Machine-learning estimates for real and hypothetical materials (not calculations):

| Crystal | Space group | Method | Result |
|---|---|---|---|
| Mg8ScZr7N16 | P-42m | ML-r2SCAN meta-GGA | cohesive energy 5.76 eV/atom |
| Mg13AgGePt2 | R3m | ML-r2SCAN meta-GGA | interband ε2 (1.25 eV) 28.0 |